Output of a DFT surrogate for possibly hypothetical materials.

[ML-r2SCAN meta-GGA] CuNi2S3 in Fdd2, neutral S vacancy, S-rich: E_f = 2.03 eV
[ML-r2SCAN+rVV10] ordered CdSiSb0.5As0.6P0.9 in C2/c, (10-1) surface: γ_surf = 0.83 J m-2
[ML-RPBE] NaCu3 intermetallic in Imm2, (010) surface: DFT-RPBE adsorption energy E_ads of H = -0.25 eV
[ML-HSE06 hybrid DFT] Ba2BeTeO6 in C2/m: static relative permittivity = 15.8
[ML-r2SCAN with HSE06's shift] amorphous Zr37Ga32Al31 oxide (remark: a learned potential made the glass; this method failed a lab check): predicted Tauc gap = 5.21 eV
[ML-r2SCAN meta-GGA] Y3Cu2CdSb4 in I-42d: elastic shear modulus = 37.0 GPa
[ML-r2SCAN meta-GGA] crystalline Ni3W deposited on amorphous ZrO2 (remark: a learned potential made the glass; this method failed a lab check): metal gate effective work function = 4.19 eV
[ML-r2SCAN meta-GGA] ordered Mg2Sn0.5Si0.5 in R-3m: direction-averaged phonon thermal conductivity of the isotopically pure crystal at 300 K from the Boltzmann transport equation with r2SCAN = 5.8 W/m-K
[ML-r2SCAN+rVV10 with HSE06 band edges] cubic Na2Te(111) grown on rhombohedral RbSmS2(10-14) (remark: 4f levels left out): VBM of Na2Te relative to RbSmS2 = 0.62 eV
[ML-r2SCAN+rVV10 with HSE06 band edges] I4/mcm Zr2Ni(101) on P31c Si3N4(10-10) (remark: this method failed a lab check): electron barrier height = 3.55 eV
[ML-r2SCAN meta-GGA] Ti3Bi on amorphous HfO2 (remark: a learned potential made the glass): work per unit area to separate the interface without relaxation = 1.98 J m-2
[ML-r2SCAN meta-GGA] Cu, single tantalum impurity atom: heat of solution with respect to the pure elemental solute = 1.39 eV
[ML-r2SCAN+rVV10] Mg20Zn3Cd2S25 in Pbca: bulk modulus K = 72 GPa
[ML-r2SCAN+rVV10] amorphous Ta60Hf21Zr19 oxide (remark: a learned potential made the glass): Young's modulus (Y) = 109 GPa
[ML-r2SCAN meta-GGA] Pd in Fm-3m, dilute As solute: heat of solution with respect to the pure elemental solute = -0.95 eV
[ML-r2SCAN meta-GGA] BaGeN2 in I-42d: enthalpy of formation = -0.63 eV atom⁻¹